Machine-learning estimates, not calculations

According to ML-predicted HSE06, the C_Hf substitutional defect as a nearest neighbour of Ni occupying one Hf site in polar orthorhombic HfO2 has a stabilization energy of the pair in C_Hf(-2) + Ni_Hf(-3) → C_Hf–Ni_Hf(-5) of 0.2 eV.